Values estimated by a neural network for known or invented materials (not calculations):

Formula	Method	Remark	Predicted Tauc gap [eV]
amorphous germanium-antimony-selenium (12 at.% Ge, 37 at.% Sb and 51 at.% Se)	ML-r2SCAN with HSE06's shift	a learned potential made the glass; this method failed a lab check	0.9